Compound; Space group; Case; Theory; Remark; Result
Ge₂Mn₃Y₂; No. 51; -; ML-DFT-r2SCAN; -; volume 19 Å³/atom
CoIn₄Sc₅; No. 123; -; ML-DFT-r2SCAN; probably metallic, and in good metals electrons carry most of the heat; minimum lattice thermal conductivity 0.74 W/(m K)
Eu₃Pd₂; No. 148; -; ML-DFT-r2SCAN; -; mean sound speed 1.6 km/s
MnNi2AuN; P4/mmm; -; ML-DFT-r2SCAN; -; rms Fermi velocity 3.2 ×10⁵ m/s
Ca9Be3Te4S8; P2/c; at 300 K; ML-DFT-r2SCAN; -; lattice thermal conductivity in 100 nm grains 1.7 W/(m K)
NbRh₂Sb₂Y; No. 31; at T = 300 K; ML-DFT-r2SCAN; -; median lifetime (heat carriers) 18 ps
Sr2Be4Sn5As6Rh2; P1; -; ML-DFT-r2SCAN; -; r2SCAN gap without the coupling 0.3 eV
CrF₆Na; No. 102; -; ML-r²SCAN+U; -; magnetisation 0.09 T
Mn3Tl6CrF14; I4/mmm; -; ML-r²SCAN+U; -; universal anisotropy index 0.3
CuRh4Al4; P42/n; -; ML-DFT-r2SCAN; -; cohesive energy 5.4 eV/atom
GaS₆Y₃; No. 36; -; ML-r²SCAN+rVV10; -; Debye temperature 346 K
AsInLa₄; No. 11; -; ML-DFT-r2SCAN; probably metallic, and in good metals electrons carry most of the heat; minimum lattice thermal conductivity 0.37 W/(m K)
Ga₂In₃La₅Sn; No. 187; -; ML-DFT-r2SCAN; -; predicted band gap with spin-orbit coupling 0.0 eV
CrSiV₃; No. 198; -; ML-DFT-r2SCAN; -; magnetisation 0.09 T
As₅Mn₆Sc₉Se₁₀; No. 12; -; ML-DFT-r2SCAN; -; density 5.0 g/cm³
C7In5F2NO2; P212121; -; ML-r²SCAN+rVV10 shifted to the HSE06 gap; -; Abbe number 8
BiIn₃Mg₃Zn₂; No. 189; -; ML-DFT-r2SCAN; -; interband ε2 (1.5 eV) 45
B₂BaSSe₅W; No. 12; -; ML-r²SCAN shifted to the HSE06 gap; -; birefringence at 589 nm 0.7
CaCu₄Si₄Y₂; No. 216; -; ML-DFT-r2SCAN; -; interband ε2 (1.5 eV) 18
C₁₀H₁₀Si₄O₂; No. 15; -; ML-r²SCAN + SOC; -; valence spin splitting coefficient α 0.000 eV Å
Fe (110)/ZnTiO₃ (101̄4) (ilmenite type) interface; -; -; ML-r²SCAN+rVV10; this method failed a lab check; contact angle 112 degrees
AgGe₂RuSc₄; No. 166; -; ML-DFT-r2SCAN; -; daylight through a 10 nm film 28 %
CoGa₂V; No. 225; -; ML-r²SCAN+rVV10; -; mean sound speed 3.4 km/s
AlGeIr₂; No. 63; -; ML-DFT-r2SCAN; -; predicted band gap with spin-orbit coupling 0.0 eV